According to ML-r2SCAN+rVV10, GaPt₅Sb in R3 has a rigidity modulus of 50 GPa.
According to ML-DFT-r2SCAN, Pt₂Ir₆LaCaB₂ in P6/mmm has a rigidity modulus of 98 GPa.
According to ML-r2SCAN+rVV10, ZnRu₄V₂Si in P4/mmm has a rigidity modulus of 135 GPa.
At the ML-DFT-PBEsol level, In₃RhY₂ in Pmm2 shows a rigidity modulus of 36 GPa.